Estimates for ideal, clean interfaces

MoSi$_{2}$ (001)/KZnF$_{3}$ (100) interface | ML-estimated r2SCAN+rVV10 (remark: this method failed a lab check: work of separation) | work of separation 1.1 J/m²
BaSe$_{3}$ (100)/RbTbS$_{2}$ (0001) interface | ML-estimated r2SCAN+rVV10 | work of separation 0.4 J/m²
LaSb (100)/TiGa$_{3}$ (001) interface | ML-estimated r2SCAN+rVV10 | work of separation 1.5 J/m²
F-43m AlSb(100) on I4/mcm Ba3TiS5(001) | ML-estimated r2SCAN+rVV10 | work of separation 1.3 J/m²
TmAu (100)/Nb$_{3}$Se$_{4}$ (11-20) interface | ML-estimated r2SCAN+rVV10 | work of separation 2 J/m²
P-6m2 NbN(10-11) on I4/mmm SrGa4(101) | ML-estimated r2SCAN+rVV10 | work of separation 2.7 J/m²
Ti$_{6}$O (0001)/Sb (0001) interface | ML-estimated r2SCAN+rVV10 | work of separation 2 J/m²
Ca-terminated CaZrO$_{3}$ (010) covered by La (111) | ML-estimated r2SCAN+rVV10 (remark: this method failed a lab check: a work of adhesion's change between two substrates) | work of separation 1.3 J/m²